Within ML-r2SCAN+rVV10 with HSE06 band edges, the Ga self-interstitial in hexagonal GaP (No. 186) (growth conditions giving the lowest defect formation energy) (remark: further charges may be stable) is found to have a ΔEf(q = +2) with the Fermi energy at the VBM of 1.56 eV.
Within ML-DFT-r2SCAN, tetragonal HgGa2S4 (No. 82) is found to have an effective g33 along the optimum direction of 59 mV m/N.
tetragonal LaZnAlNi2 (No. 119) was studied in ML-DFT-r2SCAN, where its lightness (L*) equals 81.4.
Within ML-r2SCAN+rVV10, Pbcn MgTe2O5(110) on R-3m RbNdO2(10-14) is found to have a minimum atom–atom distance between film and substrate of 1.90 Å.
cubic trichromium silicide (100) grown on cubic thorium mononitride (111) was studied in ML-r2SCAN+rVV10, where its work function of Cr3Si minus that of ThN equals 0.56 eV.
Within ML-DFT-r2SCAN, hexagonal BaDyP (No. 189) is found to have a phonon free energy Fph(50 K) of 21.5 meV atom⁻¹.
Within ML-DFT-r2SCAN, monoclinic Sr2Al2SiO7 (No. 4) is found to have a below-gap reflectance of 0.0629.
monoclinic HfTh2Zr2Se4S6 (No. 5) (temperature: 300 K) was studied in ML-r2SCAN+rVV10, where its 90% quantile of the κL-weighted phonon frequency distribution equals 86 cm-1.
monoclinic PdMgZnF6 (No. 15) was studied in ML-DFT-r2SCAN, where its phonon free energy Fph(50 K) equals 51.6 meV atom⁻¹.
rhombohedral Mg3Ni7Zn2 (No. 166) was studied in ML-DFT-r2SCAN, where its reflectivity at the dip equals 44.7 %.
triclinic K2Mo3O8(TeO3)2 (No. 2) was studied in ML-DFT-r2SCAN, where its birefringence δ equals 0.241.
rhombohedral Mn3Cr2Ag5F20 (No. 166) was studied in ML-DFT-r2SCAN, where its estimated derivative of the band gap with respect to ln V equals 1.14 eV.
Within ML-DFT-r2SCAN, monoclinic Nb7V11SiBi21 (No. 6) is found to have an ωp,min of 1.04 eV.
Within ML-r2SCAN+rVV10 and r2SCAN, Sr3PN (Pm-3m) is found to have a polaron-renormalised hole mass of 0.67 m_e.
Within ML-DFT-r2SCAN, orthorhombic Ca6CuGa5 (No. 65) is found to have a N(EF) of 0.504 per eV per atom.